Estimates, from a fitted model

ML-estimated Debye temperature Θ_D [K]:
RhEu3O6 360
TlAgK2F6 (Fm-3m, no. 225) 210
B2F2Sr 450
Sb4Ir (I4_1/acd, no. 142) 260
AgRh2 340
CdAlGe 230
Ba4.95Eu0.05In4Bi5 130
PbAgTm 220